Estimated by a model fitted to DFT

[ML-predicted r2SCAN] cubic SiC (F4̄3m), vacancy-assisted diffusion of substitutional sulfur on silicon sites, 3C, q=-2: migration barrier = 4.89 eV